Machine-learning estimates, not calculations

Crystal & Theory & Remark & Result \\
\hline
CaGe2O5 (10-1) deposited on hexagonal GaN (11-20) & ML-estimated r2SCAN+rVV10 & - & work per unit area to separate the interface into two free surfaces 1.4 J/m² \\
LaSn3 (111) deposited on Y2BiO2 (101) & ML-estimated r2SCAN+rVV10 & - & work per unit area to separate the interface into two free surfaces 0.9 J/m² \\
K2Se (110) deposited on Ge4As2Te7 (0001) & ML-estimated r2SCAN+rVV10 & - & work per unit area to separate the interface into two free surfaces 0.3 J/m² \\
Li3Sb (110) deposited on KO (110) & ML-estimated r2SCAN+rVV10 & - & work per unit area to separate the interface into two free surfaces 1 J/m² \\
LaPb3 (100) deposited on LaOF (101) & ML-estimated r2SCAN+rVV10 & this method failed a lab check: work of separation & work per unit area to separate the interface into two free surfaces 0.8 J/m² \\
P-31m InSiTe3(0001) on P-3m1 SrMg2N2(0001) & ML-estimated r2SCAN+rVV10 & - & work per unit area to separate the interface into two free surfaces 0.6 J/m² \\
Sb (0001)/Na2O (110) interface & ML-estimated r2SCAN+rVV10 & this method failed a lab check: a work of adhesion's change between two substrates & reversible work per unit area to separate the interface into two free surfaces 0.5 J/m² \\
Ti4O5 (001) deposited on KHgF3 (100) & ML-estimated r2SCAN+rVV10 & this method failed a lab check: work of separation & work per unit area to separate the interface into two free surfaces 3.7 J/m² \\
CdF2 (110) deposited on YAlO3 (001) & ML-estimated r2SCAN+rVV10 & - & work per unit area to separate the interface into two free surfaces 1.8 J/m² \\
PdHg (110) deposited on GaAs (110) & ML-estimated r2SCAN+rVV10 & this method failed a lab check: work of separation & work per unit area to separate the interface into two free surfaces 1.1 J/m² \\
FePt (100) deposited on VH2 (110) & ML-estimated r2SCAN+rVV10 & - & work per unit area to separate the interface into two free surfaces 3.7 J/m² \\
YNi2 (100) deposited on Sc4C3 (100) & ML-estimated r2SCAN+rVV10 & this method failed a lab check: work of separation & work per unit area to separate the interface into two free surfaces 3.2 J/m² \\
Co2Al9 (101) deposited on Ta3AlC2 (0001) & ML-estimated r2SCAN+rVV10 & - & work per unit area to separate the interface into two free surfaces 4.5 J/m² \\
Mo (110) deposited on BaMg2P2 (0001) & ML-estimated r2SCAN+rVV10 & this method failed a lab check: work of separation & work per unit area to separate the interface into two free surfaces 2 J/m² \\
Ti2N (110) deposited on V2AlC (0001) & ML-estimated r2SCAN+rVV10 & - & work per unit area to separate the interface into two free surfaces 3.9 J/m² \\
FeNi3 (111) deposited on CoSi2 (111) & ML-estimated r2SCAN+rVV10 & - & work per unit area to separate the interface into two free surfaces 4 J/m² \\
Pm-3n V3Ge(111) on Fm-3m Ag(111) & ML-estimated r2SCAN+rVV10 & - & work per unit area to separate the interface into two free surfaces 2.5 J/m² \\
Ta2GaC (0001) deposited on hexagonal MoTe2 (0001) & ML-estimated r2SCAN+rVV10 & this method failed a lab check: work of separation & work per unit area to separate the interface into two free surfaces 1.7 J/m² \\
TiAl(101) on Zr-ended SrZrO3(010) (orthorhombic perovskite structure) & ML-estimated r2SCAN+rVV10 & this method failed a lab check: a work of adhesion's change between two substrates & reversible work per unit area to separate the interface into two free surfaces 1.6 J/m² \\
YCu5 (0001) deposited on TiAl3 (101) & ML-estimated r2SCAN+rVV10 & - & work per unit area to separate the interface into two free surfaces 3.3 J/m² \\
Pt2Ge3 (001) deposited on HfTe2 (0001) & ML-estimated r2SCAN+rVV10 & - & work per unit area to separate the interface into two free surfaces 0.5 J/m² \\
Y4C5 (110) deposited on Rh (100) & ML-estimated r2SCAN+rVV10 & - & work per unit area to separate the interface into two free surfaces 3.7 J/m² \\
P-3m1 TiTe2(0001) on P4/mmm TiAl(001) & ML-estimated r2SCAN+rVV10 & - & work per unit area to separate the interface into two free surfaces 2.3 J/m² \\
TmAu (110) deposited on Co2MnGa (111) & ML-estimated r2SCAN+rVV10 & - & work per unit area to separate the interface into two free surfaces 3.4 J/m² \\